Machine-learning estimates (not first-principles results):

compound  space group  system  method  total energy change on exchanging the positions of two nearby atoms [eV]
AlCoSb  F4̄3m, #216  paired Al-on-Sb and Sb-on-Al antisites, charge: 0  ML-r2SCAN  0.96
lithium niobate-type MgGeO₃  -  paired Ge-on-Mg and Mg-on-Ge antisites, charge: 0  ML-r2SCAN  1.25
La₄RhCu₃  Pmm2, #25  paired Rh-on-Cu and Cu-on-Rh antisites, charge: 0  ML-r2SCAN  0.12
V₆RhPt  Pm3̄, #200  paired V-on-Rh and Rh-on-V antisites, charge: 0  ML-r2SCAN  0.29
Hf3Sc3Ti5BePt4  P21/c  Be and Ti on each other's sites, charge: 0  ML-r2SCAN  1.06
Cu2Cr2Te5  P-3m1  Cu and Cr on each other's sites, charge: 0  ML-r2SCAN+rVV10  0.90
Sc₂HfC₂  P2₁, #4  paired Hf-on-C and C-on-Hf antisites, charge: 0  ML-r2SCAN  7.79
Y₃AlN  P4/mmm, #123  paired Al-on-Y and Y-on-Al antisites, charge: 0  ML-r2SCAN  4.45